According to ML-r2SCAN+rVV10 with HSE06 band edges, Pt(111) on Sc2O3(110) (bixbyite structure) has a Schottky barrier to the conduction band of 3.06 eV.
At the ML-r2SCAN+rVV10 with HSE06 band edges level, a film of ScF3(110) [Pm-3m] on CaMoO4(001) [I41/a], fit 3 shows a valence band offset (ScF3 relative to CaMoO4) of -2.18 eV.
At the ML-r2SCAN+rVV10 level, Sr8BiSb5 (I-4) shows a bulk modulus K of 35.0 GPa.
According to ML-r2SCAN, amorphous Zr54Fe46 alloy (remark: a learned potential made the glass) has a mass density of 7.01 g/cc.
According to ML-r2SCAN with hybrid band edges, a-Ca0.7Tm0.3O1.15/4H-SiC (remark: a learned potential made the glass; this method failed a lab check; 4f levels left out) has a conduction-edge offset (Ca0.7Tm0.3O1.15 relative to 4H-SiC) of -0.52 eV.
At the ML-r2SCAN+U level, Y3ZrNi8Bi3O26 (C2/m) shows a G-modulus of 80 GPa.
At the ML-r2SCAN level, a (021)-oriented EuAuCa4 surface (Cmcm) shows a workfunction of 2.70 eV.
According to ML-r2SCAN, MnAu4 (I4/mmm) has a formation energy of -0.17 eV per atom.
According to ML-r2SCAN on a learned potential's paths, S migration by the vacancy mechanism in Bi2CuO3(SO4) (C2/c) (charge: 2, path: the easiest) has a migration barrier of 2.31 eV.
According to an ML model of a dielectric-dependent hybrid + spin-orbit coupling, Sr0.5Pb0.5TiO3/SrZr0.25Ti0.75O3 on Ba0.5Sr0.5Zr0.25Sn0.75O3(001) (remark: this method failed a lab check) has a conduction band offset (SrZr0.25Ti0.75O3 relative to Sr0.5Pb0.5TiO3) of 0.14 eV.
At the ML-r2SCAN level, Ca5Ge3 on BAs(110) shows an interfacial energy σ of 0.04 J m-2.
According to ML-r2SCAN, the SiGe(110)–Zn interface has an interfacial energy σ of 0.82 J m-2.
At the ML model of the study of a defect (r2SCAN, against HSE06's band edges) level, a Cl interstitial defect (Cl_i) in Li2HgSnTe4 (I-4) (remark: further charges may be stable) shows a defect formation energy for a midgap Fermi level, minimized over the allowed atomic chemical potentials of 1.91 eV.
According to ML-r2SCAN, crystalline Os3WC4 on a-ZrO2, with 7 interfacial O atoms per nm² (remark: a learned potential made the glass) has a rigid work of separation of 2.56 J m-2.
According to ML-HSE06, CsDy2Ag3Te5 (Cmcm) (remark: 4f levels left out) has an estimated band gap of 1.60 eV.
According to ML-r2SCAN, RbH2C10O8P4 (P-1) (remark: without LO-TO splitting) has a highest-frequency Γ mode without LO–TO splitting of 2730 cm-1.
According to ML-r2SCAN+U, a (101)-oriented AlNi4Rh3O10 surface (P21) has a surface energy of 1.70 J m-2.
At the ML-r2SCAN+rVV10 level, the NbN(10-10) [P-6m2]/Tc(10-10) [P63/mmc] interface (remark: this method failed a lab check) shows a work per unit area to separate the interface into two free surfaces of 3.61 J m-2.
At the ML-r2SCAN level, Li3BiZn2O6 (C2/m) shows an effective mass of holes of 2.63 m0.
According to ML-r2SCAN+rVV10, Al3Sc(111) in contact with orthorhombic perovskite-structured YAlO3(100) (remark: this method failed a lab check) has a reversible work per unit area to separate the interface into two free surfaces of 1.36 J m-2.
At the ML-r2SCAN+rVV10 level, the LiGa(100) [Fd-3m]/Pb2O3(10-2) [P21/c] interface (remark: this method failed a lab check) shows a work per unit area to separate the interface into two free surfaces of 2.61 J m-2.
At the ML-r2SCAN+rVV10 level, Na(110) in contact with B-type pentoxide-structured Nb2O5(111) (remark: this method failed a lab check) shows a reversible work per unit area to separate the interface into two free surfaces of 1.24 J m-2.
At the ML-r2SCAN level, Ge and Ir on each other's sites in YIrGe2 (Immm) (charge: 0) shows a formation energy of a pair of neighbouring anti-site defects of 2.08 eV.
According to ML-r2SCAN+rVV10, a CoSi2(110) contact to ML HfS2 has an unrelaxed W_sep of 0.53 J m-2.
At the ML-r2SCAN level, a (110)-oriented Pd8AgGa2 surface (C2/m) shows a workfunction of 4.65 eV.
At the ML-r2SCAN+rVV10 with HSE06 band edges level, Os(0001) in contact with SiO2(111) (α-cristobalite type) shows a Schottky barrier to the conduction band of 4.95 eV.
At the ML-r2SCAN level, Nb2Si (P4/mbm) shows an estimated band gap of 0.00 eV.
According to ML-PBEsol, Hf3PtAu2Zn3 (P-62m) has an estimated band gap of 0.00 eV.
According to ML-HSE06, Na2AlCrO4 (P2/m) has an estimated band gap of 5.15 eV.
At the ML-r2SCAN level, Ni9Pt (P4/nmm) shows a plasma frequency of 6.12 eV.
At the ML-r2SCAN+rVV10 with HSE06 band edges level, a TiN(110) contact to ML WS2 (remark: this method failed a lab check) shows a Schottky barrier to the conduction band of 0.32 eV.
According to ML-HSE06 + spin-orbit coupling, In0.125Al0.875As/GaAs on In0.1875Al0.8125As(001) (remark: this method failed a lab check) has a valence band offset (In0.125Al0.875As relative to GaAs) of -0.55 eV.